{"formula": "a-Si0.34C0.46O0.05H0.15 (ρ = 1.880 g/cm³)", "xc": "ML-r2SCAN+rVV10", "remark": "a learned potential made the glass", "elastic modulus [GPa]": 110}
{"formula": "β-(Al0.75In0.25)2O3/β-Ga2O3 heterojunction (substrate: β-Al0.75Ga1.25O3(001))", "xc": "an ML model of a dielectric-dependent hybrid + spin-orbit coupling", "remark": "this method failed a lab check", "VBO (first layer − the second layer) [eV]": -0.19}